Surrogate-model predictions for materials that may not exist:

Calculations on non-crystalline ZnSnSiInOx (Zn:Sn:Si:In = 56:18:18:8) with ML-r²SCAN+rVV10 (remark: a learned potential made the glass) yield a tensile modulus of 98 GPa. With ML-HSE06, we obtain for the (1110) surface plane of Hg4BeSe5 (I-4m2) (from the bulk band edges) a VBM depth below vacuum of 5.73 eV. With ML-r2SCAN, we obtain for In7Al3 (P63mc) a bulk elastic modulus of 47.7 GPa. Calculations on hexagonal aluminum nitride (10-10) on a cubic MgSe2(110) substrate with ML-r²SCAN+rVV10 with HSE06 band edges yield a valence band offset of AlN with respect to MgSe2 of -1.43 eV. Calculations on the (201) surface plane of C14H18ClN3O4 (Cmmm) (from the bulk band edges) with ML-HSE06 yield a VBM depth below vacuum of 6.21 eV. With ML-r²SCAN+rVV10, we obtain for C8H7F3O6PtS (P-1) an effective mass of holes of 7.6 m0. With ML-r²SCAN+rVV10 with HSE06 band edges, we obtain for orthorhombic GeAsSe(001) on an orthorhombic antimony selenide (100) substrate a valence band offset of GeAsSe with respect to Sb2Se3 of -0.59 eV. With ML-r2SCAN, we obtain for the (110) surface plane of Pd5As3 (I-43m) a surface energy γ of 0.79 J m-2.